Machine-learning estimates, not calculations

Task: estimate the ML-predicted HSE result for the carbon-hydrogen pair (C_i–H_i) in bixbyite In2O3 (remark: shallow levels aren't counted).
Answer: (+3/+5) thermodynamic transition level below the conduction band edge 1.27 eV

Q: What does ML-predicted HSE give for the scandium-yttrium pair (Sc_Ti–Y_Ti) in antiferrodistortive SrTiO3?
A: The pairing energy for Sc_Ti[-1] + Y_Ti[-1] + h⁺ ⇌ (Sc_Ti–Y_Ti)[-1] (energy released on pairing) is -0.01 eV.

Q: What does surrogate HSE give for the silicon-cobalt pair (Si_O–Co_i) in alpha-Al2O3 (R-3c) (remark: shallow levels aren't counted)?
A: The (-3/-2) thermodynamic transition level above the valence band edge is 7.71 eV.

Task: estimate the surrogate HSE result for the carbon-fluorine pair (C_N–F_i) in alpha-GaN.
Answer: pairing energy for C_N[0] + F_i[-1] ⇌ (C_N–F_i)[-1] (energy released on pairing) 0.63 eV

Q: What does ML-predicted r²SCAN give for Pt_i diffusion in Si (Fd-3m) (diamond-cubic, +2 charge state)?
A: The migration barrier is 0.71 eV.

Q: What does estimated HSE give for Al on Si's site next to Mn on Si's site in Si2N2O (Cmc21) (remark: shallow levels aren't counted)?
A: The (0/+1) thermodynamic transition level below the conduction band edge is 6.43 eV.

Task: estimate the ML-predicted HSE result for the sodium-nitrogen pair (Na_C–N_i) in 4H-SiC (remark: shallow levels aren't counted).
Answer: (+2/+3) thermodynamic transition level above the valence band edge 0.17 eV

Task: estimate the ML-predicted HSE result for the lithium-nickel pair (Li_i–Ni_i) in cubic diamond (C).
Answer: pairing energy for Li_i[+1] + Ni_i[+1] ⇌ (Li_i–Ni_i)[+2] (energy released on pairing) -0.71 eV

Task: estimate the ML-r²SCAN result for Zr_i diffusion in Sc2O3 (Ia-3) (bixbyite, +2 charge state).
Answer: migration barrier 2.08 eV

Task: estimate the ML-estimated HSE result for the oxygen-vacancy pair (O_Ge–V_Ge) in zinc-blende Si0.5Ge0.5 (modeled as an ordered alloy).
Answer: pairing energy for Fermi level in the middle of the gap (energy released on pairing) 1.77 eV

Q: What does ML-estimated HSE give for B on Cu's site next to W on Cu's site in Cu2O (Pn-3m)?
A: The pairing energy for Fermi level in the middle of the gap (energy released on pairing) is 0.01 eV.

Q: What does ML-estimated HSE give for the silicon-zirconium pair (Si_In–Zr_Ga) in CuAu-type In0.5Ga0.5As (modeled as an ordered alloy)?
A: The pairing energy for neutral defects (energy released on pairing) is -0.22 eV.

Q: What does surrogate HSE give for the silver-germanium pair (Ag_Al–Ge_Al) in wurtzite AlN (remark: shallow levels aren't counted)?
A: The (-3/-1) thermodynamic transition level above the valence band edge is 5.54 eV.

Task: estimate the ML-predicted HSE result for the zirconium-potassium pair (Zr_O–K_i) in ordered Hf0.5Zr0.5O2 (Pc) (modeled as an ordered alloy).
Answer: pairing energy for Fermi level at the host's own trapped hole's level (energy released on pairing) -0.55 eV

Task: estimate the estimated HSE result for the lithium-zinc pair (Li_Y–Zn_Y) in cubic Y2O3 (remark: shallow levels aren't counted).
Answer: (0/+1) thermodynamic transition level above the valence band edge 0.93 eV

Q: What does ML-estimated HSE give for the arsenic-nitrogen pair (As_B–N_As) in cubic BAs (F-43m)?
A: The pairing energy for neutral defects (energy released on pairing) is 1.81 eV.

Task: estimate the surrogate HSE result for the selenium-tantalum pair (Se_O–Ta_Hf) in m-HfO2 (remark: shallow levels aren't counted).
Answer: (+1/+3) thermodynamic transition level above the valence band edge 1.56 eV

Q: What does ML-estimated HSE give for the lutetium-titanium pair (Lu_Si–Ti_Si) in beta-Si3N4?
A: The pairing energy for Lu_Si[-1] + Ti_Si[-1] ⇌ (Lu_Si–Ti_Si)[-2] (energy released on pairing) is -0.52 eV.

Task: estimate the ML-r²SCAN result for F_i diffusion in ZnS (F-43m) (zinc-blende, -1 charge state).
Answer: migration barrier 1.2 eV

Task: estimate the ML-r²SCAN result for W_i diffusion in ZnTe (F-43m) (zinc-blende, +2 charge state).
Answer: migration barrier 1.19 eV

Task: estimate the ML-predicted HSE result for the gallium-cobalt pair (Ga_P–Co_i) in zinc-blende InP (remark: shallow levels aren't counted).
Answer: (-1/0) thermodynamic transition level above the valence band edge 1.05 eV

Q: What does ML-HSE give for the magnesium-niobium pair (Mg_W–Nb_W) in 2H-WS2?
A: The pairing energy for Fermi level in the middle of the gap (energy released on pairing) is -0.43 eV.

Task: estimate the surrogate r²SCAN result for N_i diffusion in SiO2 (P3221) (α-quartz, +3 charge state).
Answer: migration barrier 1.44 eV

Task: estimate the surrogate HSE result for the aluminum-lithium pair (Al_Ge–Li_Ge) in α-quartz GeO2 (P3121) (remark: shallow levels aren't counted).
Answer: (-4/-3) thermodynamic transition level above the valence band edge 4.63 eV